ML-DFT-r2SCAN predicts that Ta3Rh4Er [Pmmm] has a states at Fermi level with spin-orbit coupling of 0.79 per eV per atom. ML-r2SCAN shifted to the HSE06 gap gives Ag2Li12Te7 [P-3] an efficiency of an ideal solar cell 0.5 μm thick by direct absorption of 5.1 %.